formula, space group, functional, birefringence (λ = 589 nm)
hexagonal LaAt2F, P63/mmc, ML-r2SCAN shifted to the HSE06 gap+SOC, 0.07
TlCaHfF7, Cmcm, ML-r2SCAN shifted to the HSE06 gap, 0.011
monoclinic Sr2SnGeS4, Cm, ML-r2SCAN shifted to the HSE06 gap, 0.6
HfMnV4Co2O16, R3, ML-r2SCAN+U shifted to the HSE06 gap, 0.05
orthorhombic AlSnF5, Immm, ML-r2SCAN shifted to the HSE06 gap, 0.04
KLiCe3V8O27, Cmcm, ML-r2SCAN shifted to the HSE06 gap, 0.06
triclinic P13H17ClO4, P-1, ML-r2SCAN+rVV10 shifted to the HSE06 gap, 0.12
tetragonal MgGa2GeN4, I-42m, ML-r2SCAN shifted to the HSE06 gap, 0.015